{"formula": "β-pyrochlore KOs2O6", "case": "neutral point defect V(O), μ_O at the O-rich limit", "xc": "ML-r2SCAN", "formation energy E_f [eV]": 2.54}
{"formula": "K3NaLi2P2O8", "sg": "P-1", "xc": "ML-r2SCAN", "total (electronic + ionic) dielectric constant": 7.3}
{"formula": "interface of In0.1875Ga0.8125As0.6875Sb0.3125 with InxGa1−xP (x = 0.9375), coherently strained to (001)-oriented InP", "xc": "ML-HSE06 + SOC", "remark": "this method failed a lab check", "valence band offset (first layer relative to the second layer) [eV]": 0.73}
{"formula": "SmRh3Si2", "sg": "P6/mmm", "xc": "ML-r2SCAN", "remark": "4f levels left out", "predicted band-gap energy [eV]": 0.00}
{"formula": "EuICl", "sg": "Pnma", "xc": "ML-r2SCAN+rVV10", "remark": "without LO-TO splitting", "top zone-centre optical mode [1/cm]": 186}
{"formula": "BeSnBi2", "sg": "P3m1", "xc": "ML-r2SCAN+rVV10", "shear elastic modulus [GPa]": 23.0}
{"formula": "K-terminated cubic perovskite-type potassium magnesium fluoride (001)–titanium nitride (001) interface", "xc": "ML-r2SCAN+rVV10", "remark": "this method failed a lab check", "work of separation (WoS) [J/m2]": 0.31}
{"formula": "Al alloyed with Cl (T = 700 K)", "xc": "ML-r2SCAN", "Gibbs energy of GB segregation [eV]": -1.40}
{"formula": "K3Ca5Pb", "sg": "Imma", "case": "(101) slab", "xc": "an ML model of the study of adsorption in HSE06+D4 (starting from r2SCAN's structures)", "H adsorption energy (HSE06+D4) [eV]": -0.76}
{"formula": "Am4SnGe3TeS3", "sg": "C2/m", "xc": "ML-HSE06", "predicted band-gap energy [eV]": 0.00}
{"formula": "Mg2ScB4", "sg": "R-3m", "case": "(11-20) surface", "xc": "ML-r2SCAN", "electron work function [eV]": 3.73}
{"formula": "monolayer GeSe on VSe2", "xc": "ML-r2SCAN+rVV10 with HSE06 band edges", "remark": "this method failed a lab check", "electron injection barrier [eV]": 1.68}
{"formula": "Mg2Ag5Sn", "sg": "P4/mmm", "xc": "ML-r2SCAN+rVV10", "shear elastic modulus [GPa]": 23.9}
{"formula": "La2GdAl4Co", "sg": "P4/mmm", "xc": "ML-r2SCAN", "formation energy [eV per atom]": -0.37}
{"formula": "glassy La0.75Ca0.25O1.375", "xc": "ML-HSE06", "remark": "a learned potential made the glass", "predicted band gap including tail states [eV]": 4.47}
{"formula": "Al7Zn2TcGe4Rh12", "sg": "R3m", "xc": "ML-PBEsol", "compression modulus [GPa]": 209}
{"formula": "CoSn", "sg": "P63/mmc", "case": "(11-22) slab", "xc": "an ML model of the study of adsorption in HSE06 (starting from r2SCAN's structures)", "HSE06 ΔE_ads(N) [eV]": -0.07}
{"formula": "KBrO3", "sg": "Pnma", "xc": "ML-HSE06, on the structure from r2SCAN", "high-frequency dielectric constant (HSE06)": 2.51}
{"formula": "gallium(010)/single-layer tin monosulfide contact", "xc": "ML-r2SCAN+rVV10", "unrelaxed work of separation W_sep [J/m2]": 0.96}
{"formula": "glassy In0.56Sn0.39Zr0.05O1.72", "xc": "ML-r2SCAN", "remark": "a learned potential made the glass", "εs": 16.0}
{"formula": "TlTaBr6", "sg": "C2/c", "xc": "ML-r2SCAN+rVV10", "mh* [mₑ]": 2.06}
{"formula": "Sr2MgMoO6", "sg": "I4/m", "xc": "ML-HSE06", "predicted band-gap energy [eV]": 3.54}
{"formula": "Sr2PtGa3", "sg": "Pmm2", "case": "(001) slab", "xc": "ML-r2SCAN", "surface energy σ [J/m2]": 0.84}
{"formula": "Al4Sn3O12", "sg": "P-1", "case": "(112) slab", "xc": "ML-r2SCAN", "ionization potential (IP) [eV]": 7.23}